Machine-learning estimates for real and hypothetical materials (not first-principles results)

monolayer phosphorene on Hf(0001) | ML-r2SCAN+rVV10 with HSE06 band edges (remark: this method failed a lab check) | n-SBH 0.8 eV
film of Ag (001) on Ga2O3 (010) (β-gallia type) | ML-r2SCAN+rVV10 (remark: this method failed a lab check) | work of separation W_sep 1.3 J/m2
Ca2Sc6TaSn3BiO21 in P-1 | ML-r²SCAN | shear modulus 80 GPa
YAc2Co4 in R-3m | ML-r²SCAN | shear modulus 20 GPa
amorphous Ta0.6Ge0.4O2.3 on GaN | ML-r2SCAN with hybrid band edges (remark: a learned potential made the glass; this method failed a lab check) | conduction band offset (Ta0.6Ge0.4O2.3 relative to GaN) 1.5 eV
YMnAsO in P4/nmm, (001) surface plane, from the bulk band edges | ML-r²SCAN | VBM depth below vacuum 4.9 eV
Sn (100)/1L-MoSSe (Se side down) contact | ML-r2SCAN+rVV10 | unrelaxed work of separation W_sep 0.4 J/m2
Er5Si3/β-Ga2O3 (100) Schottky contact | ML-r²SCAN | energy per unit interface area -4.4 J/m2
ZrMn3C in Pnma | ML-r²SCAN | shear modulus 93 GPa
La5Si3/α-Ga2O3 (0001) Schottky contact | ML-r²SCAN | energy per unit interface area -4.4 J/m2
FeAsTe in P21212 | ML-r2SCAN+rVV10 | predicted band-gap energy 0.7 eV
Tl2PbCdTe3S in Cm, (20-1) surface plane | ML-r2SCAN+rVV10 | E_surf 0.3 J/m2
InMoO3 in P63/mmc | ML-HSE06 | high-frequency dielectric constant 5.3
BaSrNbO4 in I4mm | ML-r2SCAN+U+rVV10 | predicted band-gap energy 0.0 eV
GaAs0.5625Sb0.4375/Si0.03125Ge0.96875 on Zn0.25Mg0.75S(110) | ML-HSE06 + SOC (remark: this method failed a lab check) | conduction band discontinuity ΔEc (positive if higher in Si0.03125Ge0.96875) 0.0 eV
Ru2Au3Si in Fd-3m | ML-r²SCAN | compression modulus 198 GPa